Surrogate-model predictions

Crystal & Symmetry & Case & Functional & Result \\
\hline
monoclinic hafnium dioxide & P2_1/c & lithium interstitial defect complexed with arsenic substituting for oxygen & ML-DFT-HSE06 & binding energy (positive if they attract) (As_O(+3) + Li_i(+1) → As_O–Li_i(+4)) -0.2 eV \\
elemental silicon & - & silicon self-interstitial complexed with silver on a lattice site & ML-predicted DFT-HSE06 & binding energy (positive if they attract) (Ag_Si(0) + Si_i(0) → Ag_Si–Si_i(0)) 3.09 eV \\
α-aluminium oxide & - & nickel interstitial defect complexed with lanthanum substituting for aluminum & ML-DFT-HSE06 & binding energy (positive if they attract) (La_Al(0) + Ni_i(-1) → La_Al–Ni_i(-1)) 0.62 eV \\
tungstenite (tungsten disulphide) & P6_3/mmc & rhenium substituting for tungsten complexed with gallium substituting for tungsten & ML-predicted DFT-HSE06 & binding energy (positive if they attract) (Fermi level at the valence band's top) 0.41 eV \\